CuAgO2 (space group #166) was studied in ML-HSE06 hybrid DFT, where its clamped-ion dielectric permittivity ε(∞) equals 11.2. A (001) slab of ZrTa2Se (space group #129) was studied in ML-RPBE, where its DFT-RPBE adsorption energy E_ads of H equals 0.69 eV. Within ML-r2SCAN+rVV10, a (100) slab of Na2GeTe2 (space group #60) is found to have an ionization potential of 4.11 eV. Within ML-r2SCAN+rVV10, a LaGaO3(100)/HfTe5(010) junction (remark: this method failed a lab check) is found to have a separation work of 0.36 J m⁻². Be(0001) on B2O3(01−11) (trigonal boria structure) was studied in ML-r2SCAN+rVV10 (remark: this method failed a lab check), where its ideal work of separation (W_sep) equals 0.19 J m⁻². Within ML-r2SCAN meta-GGA, CaBe5P4 (space group #14) (temperature: 300) is found to have a mean κ_lat at 300 K with no phonon–isotope scattering (r2SCAN phonon BTE) of 8.6 W/m-K. Within ML-r2SCAN+rVV10, Ag2BeGeTe4 (space group #82) (at 300 K) is found to have a phonon thermal conductivity of the isotopically pure crystal of 1.54 W/m-K. Within ML-r2SCAN meta-GGA, Ni5P (space group Cm) is found to have a bulk modulus B0 of 217 GPa. A (10-11) slab of CaAl2As2 (space group #166) (from the bulk band edges) was studied in ML-r2SCAN+rVV10, where its ionization potential equals 3.14 eV. Within ML-r2SCAN meta-GGA, HoCu11Si (space group #12) is found to have a rigidity modulus of 53 GPa. Within ML-r2SCAN+rVV10, a (110) slab of PdCu (space group #123) is found to have a workfunction of 5.02 eV. BaCl2(001) with a TiN(100) overlayer was studied in ML-r2SCAN+rVV10 with HSE06 band edges (remark: this method failed a lab check), where its Ec − EF at the interface equals 1.58 eV. Within ML-HSE06 hybrid DFT, V on Ta's site in RbTaO3 (space group C2/m) (remark: further charges may be stable) is found to have a (0/−) defect level above the top of the valence band of 2.66 eV. Within ML-HSE06, on the structure from r2SCANh, sodium lanthanum sulfate (space group #33) is found to have an electronic contribution to the relative permittivity at the HSE06 level of 2.57. Within ML-r2SCAN+rVV10, P-3m1 Ni2In3(10-10) on P42/n Zr3Ge(100) (remark: this method failed a lab check) is found to have a separation work of 3.24 J m⁻². Within ML-HSE06 with spin–orbit coupling, In0.125Al0.6875Ga0.1875As/InAlP (In content 31.25%) (substrate: GaAs(110)) (remark: this method failed a lab check) is found to have a CBO (In0.3125Al0.6875P relative to In0.125Al0.6875Ga0.1875As) of -0.16 eV.